Surrogate-model predictions

| compound | method | remark | ideal work of separation [J/m²] |
|---|---|---|---|
| tetragonal Ta$_2$Si(101) on bcc Li(100) | ML-r2SCAN+rVV10 | - | 2.22 |
| fcc Th(110) on tetragonal BaTiO$_3$(210) | ML-r2SCAN+rVV10 | this method failed a lab check: work of separation | 2.56 |
| cubic YMg(110) on A15 Cr$_3$Si(110) | ML-r2SCAN+rVV10 | - | 3.2 |
| cubic Ir(100) on tetragonal Nb$_4$N$_5$(100) | ML-r2SCAN+rVV10 | - | 3.81 |